These calculated values have been blurred a little, so none is exact

crystal	space group	case	functional	remark	transition level (5+/3+) above E_v [eV]
monoclinic HfO2	P21/c	C on O's site next to interstitial H	approximate hybrid DFT (HSE06)	C_O–H_i(+5) may not be converged	2.47